Estimates for ideal, clean interfaces

Fm-3m Al(111) on Pm-3m ThTe(110) by ML-predicted r2SCAN+rVV10 => ideal work of separation 1.6 J/m²
cubic SrTiO3(100)/cubic IrP3(100) junction by ML-predicted r2SCAN+rVV10 => ideal work of separation 1.1 J/m²
cubic ScSe(100)/cubic ZnSe2(100) junction by ML-predicted r2SCAN+rVV10 (remark: this method failed a lab check: work of separation) => ideal work of separation 1.9 J/m²
tetragonal NbTe4(110)/body-centered cubic Nb(110) junction by ML-predicted r2SCAN+rVV10 => ideal work of separation 2.4 J/m²